Machine-learning estimates (not simulated directly):

When Ca7RhN6 (space group P4332) is calculated with ML-r²SCAN, the directionally averaged lattice thermal conductivity κl at 300 K for a monoisotopic composition (Peierls–Boltzmann equation, r2SCAN) is 3.2 W/m-K.

When HoCoMo4O14 (space group Pmmm) (T = 300 K) is calculated with ML-r2SCAN+U, the lattice contribution to thermal conductivity in the isotopically pure limit is 1.77 W/m-K.

We ran ML-r2SCAN+rVV10 on Al2MoO6 (space group R3) (at 300 K) and found that its lattice contribution to thermal conductivity in the isotopically pure limit is 9.8 W/m-K.

We ran ML-r2SCAN+rVV10 on Li5SnP3 (space group Fmmm) and found that its directionally averaged lattice thermal conductivity κl at 300 K for a monoisotopic composition (Peierls–Boltzmann equation, r2SCAN) is 1.72 W/m-K.

We ran ML-r2SCAN+rVV10 on Cd5SSe4 (space group P3m1) (at 300 K) and found that its lattice contribution to thermal conductivity in the isotopically pure limit is 4.8 W/m-K.

When Si3N4 (space group Pnma) is calculated with ML-r²SCAN, the directionally averaged lattice thermal conductivity κl at 300 K for a monoisotopic composition (Peierls–Boltzmann equation, r2SCAN) is 117 W/m-K.

We ran ML-r²SCAN on Sc17CrIr6O36 (space group P1) (T = 300 K) and found that its lattice contribution to thermal conductivity in the isotopically pure limit is 9.5 W/m-K.

When CdBe3Te4 (space group I-42m) (at 300 K) is calculated with ML-r2SCAN+rVV10, the lattice contribution to thermal conductivity in the isotopically pure limit is 11.3 W/m-K.